Surrogate-model predictions

1. monoclinic ZrO2, single Nb atom replacing Zr and W on the Zr sublattice on neighbouring sites: ML-predicted HSE06 binding energy (positive if they attract) (Nb_Zr(-1) + W_Zr(-1) → Nb_Zr–W_Zr(-2)) -0.08 eV
2. monoclinic HfO2, P_O-Re_Hf pair: ML-estimated HSE06 reaction energy gain for P_O(+1) + Re_Hf(+1) → P_O–Re_Hf(+2) 1.64 eV
3. alpha-Al2O3 (R-3c), Be on Al's site next to interstitial vanadium (V, which isn't a vacancy): estimated HSE06 hybrid DFT (remark: shallow levels aren't counted) transition level above valence band (-1/-2) 7.72 eV
4. 4H-SiC, vacancy of C next to interstitial Cl: estimated HSE06 (remark: shallow levels aren't counted) E_C − ε(+1/0) 1.24 eV
5. wurtzite AlN, Li on Al's site next to Sr on Al's site: ML-estimated HSE06 stabilization energy of the pair in Li_Al(-2) + Sr_Al(-1) → Li_Al–Sr_Al(-3) -0.75 eV
6. silicon, P on Si's site next to interstitial Cu: estimated HSE06 E_B (neutral) 0.45 eV
7. ZnO (P63mc), S_i^-2, wurtzite: surrogate HSE06 migration barrier 0.8 eV
8. h-BN (P63/mmc), Hf on the B site paired with a Fe_i interstitial: ML-HSE06 (remark: shallow levels aren't counted) (+2/+1) level measured from the valence band maximum 1.97 eV
9. alpha-quartz SiO2 (P3221), Ca substituting for Si directly beside the F_i defect: estimated HSE06 binding energy with the Fermi level at mid-gap -0.26 eV
10. zinc-blende GaAs, O on the As sublattice in the first coordination shell of Cl occupying one As site: ML-predicted HSE06 binding energy (positive if they attract) (Cl_As(+2) + O_As(+1) → Cl_As–O_As(+3)) -0.18 eV
11. hafnon (HfSiO4), Al_Si substitution next to Sn in place of one Hf atom: ML-predicted HSE06 binding energy associated with Al_Si(-1) + Sn_Hf(0) → Al_Si–Sn_Hf(-1) 0.17 eV
12. wurtzite GaN, substitutional Te on the N site and Sc occupying one Ga site side by side: estimated HSE06 binding energy (positive if they attract) (Sc_Ga(0) + Te_N(+2) → Sc_Ga–Te_N(+2)) 0.23 eV